# Neural-network predictions for known or invented materials (not first-principles results)

When a neutral vacancy on the oxygen sublattice in monoclinic Al3MoO6 [C2/m] (O-rich) is calculated with ML-r2SCAN+U, the formation energy is 6.34 eV.
We ran ML-r2SCAN meta-GGA on a neutral vacancy on the nitrogen sublattice in trigonal BaN8V4Zn [P-31m] (N-rich) and found that its formation energy is 1.66 eV.
When a neutral vacancy on the ruthenium sublattice in tetragonal GdGe2Ru2 [I4/mmm] (Ru-rich) is calculated with ML-r2SCAN meta-GGA, the formation energy is 1.43 eV.
We ran ML-r2SCAN meta-GGA on a neutral vacancy on the strontium sublattice in monoclinic O3SnSr [C2/c] (Sr-rich) and found that its formation energy is 10.58 eV.
We ran ML-r2SCAN meta-GGA on a neutral vacancy on the silver sublattice in monoclinic Ag2Hf5MgSc4 [Pm] (Ag-rich) and found that its formation energy is 1.61 eV.
We ran ML-r2SCAN meta-GGA on a neutral vacancy on the magnesium sublattice in monoclinic Ca2GaMg2 [C2/c] (Mg-rich) and found that its formation energy is 0.84 eV.
When a neutral Na vacancy in NaMg4P3 [P4/mmm] (Na-rich) is calculated with ML-r2SCAN+rVV10, the formation energy is 2.17 eV.
When a neutral Sr vacancy in Sr3In7Ga4 [C2/m] (Sr-rich) is calculated with ML-r2SCAN meta-GGA, the formation energy is 2.37 eV.
When a neutral vacancy on the molybdenum sublattice in tetragonal Al2Cr2MnMo [P4mm] (Mo-rich) is calculated with ML-r2SCAN meta-GGA, the formation energy is 1.35 eV.
When a neutral vacancy on the oxygen sublattice in hexagonal O7Os12Sm2 [P-6] (O-rich) is calculated with ML-r2SCAN meta-GGA, the formation energy is 3.39 eV.
We ran ML-r2SCAN meta-GGA on a neutral vacancy on the copper sublattice in cubic CuSe7Y8 [Fm-3m] (Cu-rich) and found that its formation energy is 1.05 eV.
When a neutral Sb vacancy in LaAl2TlSb2Se8 [Pnma] (Sb-rich) is calculated with ML-r2SCAN+rVV10, the formation energy is 2.23 eV.
When a neutral O vacancy in Zr2Ti3Si2Ge3O20 [Pmc21] (O-rich) is calculated with ML-HSE06 hybrid DFT, the formation energy is 3.72 eV.
When a neutral vacancy on the nickel sublattice in double perovskite La2NiO6Ru (Ni-rich) is calculated with ML-r2SCAN+U, the formation energy is 1.78 eV.
When a neutral vacancy on the germanium sublattice in trigonal GeO6SrW [P312] (Ge-rich) is calculated with ML-r2SCAN meta-GGA, the formation energy is 9.44 eV.
When a neutral vacancy on the tin sublattice in cubic AsSn [Pm-3m] (Sn-rich) is calculated with ML-r2SCAN meta-GGA, the formation energy is 0.10 eV.